Properties predicted by machine learning (not calculations).

[ML-DFT-r2SCAN] V3Co6AgW6 (#74): plasma frequency ω_p = 2.6 eV
[ML-DFT-r2SCAN] Y3Mg4Sc2Al6Au6 (Pm): plasma frequency ω_p = 3.1 eV
[ML-DFT-r2SCAN] La5Mg4Ag4 (#87): plasma frequency ω_p = 2.5 eV
[ML-DFT-r2SCAN] Ti3ZnCu20Si6 (#12): plasma frequency ω_p = 3.1 eV
[ML-DFT-r2SCAN] Mg6Cu16Si7-type Nb6Ni16Ge7: plasma frequency ω_p = 1.9 eV
[ML-DFT-r2SCAN] KCu5Si3 (#63): plasma frequency ω_p = 3.8 eV
[ML-DFT-r2SCAN] Y2Zr3InTe8 (#63): plasma frequency ω_p = 1.7 eV
[ML-DFT-r2SCAN] TiTa5Mn6 (#65): plasma frequency ω_p = 4.7 eV